Source of all values: a machine-learned model estimating the named method's output, not calculations or measurements. Some random noise has been added.

Estimated HSE06 predicts the pair dissociation energy (energy needed to split the neutral pair into isolated neutral defects) for Re substituting for W and Mn on the W sublattice on neighbouring sites in bulk 2H-WS2 to be 0.8 eV.
If you need the defect binding energy (pair and separate parts all uncharged, positive means bound) for a single Ge atom replacing Ga as a nearest neighbour of the P-on-As substitution in In0.5Ga0.5As, with In and Ga in alternate (001) planes (the real alloy is mostly random), estimated HSE06 gives 0.3 eV.
Turning to one Ni atom in an interstitial position and Cl substituting for O in adjacent positions in the In2O3 (Ia-3) lattice, the estimated HSE06 neutral binding energy (referenced to the two isolated neutral defects, positive if pairing is favoured) amounts to -0.17 eV.
In estimated HSE06, the binding energy (energy released when two neutral defects form a neutral pair) associated with an extra Mn atom between lattice sites directly beside a single Zn atom replacing Hf in Hf0.5Zr0.5O2 in hafnia's polar orthorhombic form, with Hf and Zr in alternate (001) planes is 6.2 eV.
For a system consisting of one Cl atom in place of a host P atom next to Sc occupying one Ga site in GaP (F-43m) (remark: all defects neutral), the estimated HSE06 pairwise binding energy is about 0.70 eV.
The table lists the estimated HSE06 neutral-pair binding energy (positive when the pair is more stable than its separate neutral parts) for the Sb_Ti substitutional defect and a single C interstitial side by side in rutile TiO2 as 0.5 eV.
In estimated HSE06, the pairwise binding energy associated with one C atom in an interstitial position as a nearest neighbour of interstitial Mn in La2O3 (P-3m1) (remark: all defects neutral) is 4.78 eV.
Using estimated HSE06, we find that the complex binding energy (sum of the two neutral formation energies minus that of the neutral pair) for one Ag atom in an interstitial position taken up by the V_Ga defect in GaSb is 2.33 eV.
Going by estimated HSE06, the binding energy (energy released when two neutral defects form a neutral pair) for an extra Cl atom between lattice sites immediately neighbouring interstitial Li in β-Ga2O3 should be 2.5 eV.
Property: pair dissociation energy (energy needed to split the neutral pair into isolated neutral defects); system: the C-on-P substitution in the first coordination shell of the Ni-on-Ga substitution in GaP; estimated HSE06 value: -0.1 eV.
For the pair binding energy (energy of the isolated neutral defects minus that of the neutral pair) for substitutional Si on the O site and Se occupying one O site side by side in rutile GeO2, the estimated HSE06 value is about -0.53 eV.
Checked the estimated HSE06 defect-pair binding energy for bixbyite Sc2O3 with Ti on the Sc sublattice sitting right next to a single Mn interstitial (remark: all defects neutral) and got about 0.6 eV.
Estimated pair binding energy (neutral charge states, negative if unbound) for wurtzite AlN with interstitial Cl sitting right next to one Sb atom in place of a host N atom (estimated HSE06): 0.3 eV.
The estimated HSE06 number for the defect-pair binding energy of a pair of adjacent defects in zinc-blende CdTe comprising Be occupying one Cd site and Bi at a site normally held by Te (remark: all defects neutral) is about 0.2 eV.
